Estimated by a model fitted to DFT

SrHg(100) (Pm-3m) deposited on Zr3Te(110) (I-4) | ML-r²SCAN+rVV10 | ideal work of separation (W_sep): 2.5 J/m²
P4/nmm InBi(001) on Fd-3m LiGa(100) | ML-r²SCAN+rVV10 | ideal work of separation (W_sep): 0.9 J/m²
YPt2(110) (Fd-3m) deposited on AgScO2(0001) (R-3m) | ML-r²SCAN+rVV10 (remark: this method failed a lab check: work of separation) | ideal work of separation (W_sep): 3 J/m²
TiGa3(112) (I4/mmm) deposited on Pt2Si(112) (I4/mmm) | ML-r²SCAN+rVV10 | ideal work of separation (W_sep): 2.9 J/m²
NbTe2(20-1) (C2/m) deposited on Nb(100) (Im-3m) | ML-r²SCAN+rVV10 | ideal work of separation (W_sep): 2.5 J/m²
P4/nmm PrOI(001) on I41/a CaMoO4(001) | ML-r²SCAN+rVV10 | ideal work of separation (W_sep): 0.2 J/m²
WC(10-10) (P-6m2) deposited on LaMg3(110) (Fm-3m) | ML-r²SCAN+rVV10 | ideal work of separation (W_sep): 3.3 J/m²
AlInN2(100) (Pmc21) [wurtzite (11-20)] deposited on La2Si2O7(001) (P21/c) | ML-r²SCAN+rVV10 | ideal work of separation (W_sep): 1.8 J/m²
ZrMo2(100) (Fd-3m) deposited on Cu3VS4(100) (P-43m) | ML-r²SCAN+rVV10 (remark: this method failed a lab check: work of separation) | ideal work of separation (W_sep): 2.7 J/m²
LaCd(110) (Pm-3m) deposited on AgLaOS(001) (P4/nmm) | ML-r²SCAN+rVV10 (remark: this method failed a lab check: work of separation) | ideal work of separation (W_sep): 2.3 J/m²
TaAs2(20-1) (C2/m) deposited on YGe(111) (Cmcm) | ML-r²SCAN+rVV10 | ideal work of separation (W_sep): 2.2 J/m²
GdVO4(110) (I41/amd) deposited on 4H SiC(10-10) | ML-r²SCAN+rVV10 | ideal work of separation (W_sep): 2.2 J/m²
K2SnCl6(110) (Fm-3m) deposited on TiCoSb(110) (F-43m) | ML-r²SCAN+rVV10 | ideal work of separation (W_sep): 1.5 J/m²
La2TiO5(001) (Pnma) deposited on Li2Te(111) (Fm-3m) | ML-r²SCAN+rVV10 | ideal work of separation (W_sep): 1 J/m²
Pm-3m LuPd(110) on Im-3m Ta(110) | ML-r²SCAN+rVV10 | ideal work of separation (W_sep): 3.7 J/m²
Mo(110) (Im-3m) deposited on TaSi2(0001) (P6422) | ML-r²SCAN+rVV10 | ideal work of separation (W_sep): 4.9 J/m²
Y2Ge2O7(001) (P43212) deposited on SrHBr(001) (P4/nmm) | ML-r²SCAN+rVV10 | ideal work of separation (W_sep): 0.4 J/m²
MgO2H2(0001) (P-3m1) deposited on PbO(100) (Pbcm) | ML-r²SCAN+rVV10 | ideal work of separation (W_sep): 0.3 J/m²
IrGe4(0001) (P3121) deposited on MoTe2(0001) (P63/mmc) | ML-r²SCAN+rVV10 (remark: this method failed a lab check: work of separation) | ideal work of separation (W_sep): 0.8 J/m²
TaAs2(10-1) (C2/m) deposited on Ru(10-11) (P63/mmc) | ML-r²SCAN+rVV10 | ideal work of separation (W_sep): 3.3 J/m²
Ni(001) on CaWO4(001) (scheelite structure) | ML-r²SCAN+rVV10 (remark: this method failed a lab check: a work of adhesion's change between two substrates) | separation work: 1.2 J/m²
Rb2Te(110) (Fm-3m) deposited on CuInO2(01-12) (R-3m) | ML-r²SCAN+rVV10 | ideal work of separation (W_sep): 0.8 J/m²
P4/mcc TaTe4(100) on I41/a HfGeO4(112) | ML-r²SCAN+rVV10 (remark: this method failed a lab check: work of separation) | ideal work of separation (W_sep): 0.5 J/m²
Lu(0001) (P63/mmc) deposited on Sr3SnO(100) (Pm-3m) | ML-r²SCAN+rVV10 | ideal work of separation (W_sep): 1.7 J/m²